the β-(AlxGa1−x)2O3 (x = 0.125)/β-Lu2O3 heterojunction, strained to β-AlIn0.25Ga0.75O3 (010) was studied in an ML model of a dielectric-dependent hybrid+SOC (remark: this method failed a lab check), where its conduction band offset (β-Lu2O3 relative to β-Al0.25Ga1.75O3) equals 1.5 eV.
Within ML-r2SCAN with HSE06 band edges, F at the O position in Ba3Y2O6 (I4/mmm, tetragonal) (in the growth that favours it most) (remark: further charges may be stable) is found to have a formation energy (EF = Eg/2) of -1.1 eV.
Rb3Mo2Cl9 (P63/mmc) was studied in ML-r2SCAN+U+rVV10, where its predicted band-gap energy equals 3.6 eV.
FeZn13 in contact with GaN(10-10) was studied in ML-r2SCAN with HSE06 band edges (remark: this method failed a lab check), where its n-type SBH equals 1.2 eV.
the ScTa10CoSiC9(310) surface (Fmm2, orthorhombic) was studied in ML-DFT (r2SCAN), where its vacuum work function equals 3.9 eV.
Within ML-r2SCAN+rVV10, SrYbH2Cl2 (P4mm, tetragonal) is found to have a predicted band-gap energy of 0.6 eV.
Within ML-DFT (r2SCAN), Ga4Si9C3O2 (P2) is found to have a predicted band-gap energy of 0.2 eV.
the In0.75Al0.25As0.3125P0.125Sb0.5625/CdxHg1−xTe (x = 0.75) heterojunction, strained to CdTe (001) was studied in ML-HSE06+SOC (remark: this method failed a lab check), where its valence band offset (In0.75Al0.25As0.3125P0.125Sb0.5625 relative to Cd0.75Hg0.25Te) equals 0.3 eV.